Surrogate-model predictions

Calculations on vanadium on the silicon site paired with tin on the silicon site in 4H-SiC (P6_3mc, hexagonal) with estimated DFT-HSE06 yield an association energy ((Sn_Si–vanadium_Si)^0 from Sn_Si^0 + vanadium_Si^0, energy released on pairing) of 0.09 eV.

With surrogate HSE06, we obtain for interstitial F next to interstitial Fe in monoclinic HfO2 (P21/c) a binding energy with pair and constituents neutral of 2.9 eV.

Calculations on the Re-on-Si substitution next to Ge on the Si sublattice in quartz (SiO2) (P3221) with ML-predicted HSE06 yield a E_B (neutral) of 0.13 eV.

Calculations on a B_Si substitution paired with scandium substituting for germanium in zinc-blende SiGe (F-43m) (an ordered alloy) with ML-estimated HSE06 yield a complex binding energy for total charge -1 of 0.16 eV.